| formula | space group | theory | result |
|---|---|---|---|
| Mg6Co2Ir3PtRh36 | P4/mmm | ML-r2SCAN meta-GGA | resistivity times mean free path along best axis 8.6 ×10⁻¹⁶ Ω m² |
| MgNi6Al8 | R-3 | ML-r2SCAN meta-GGA | interband ε2 (1.25 eV) 14.8 |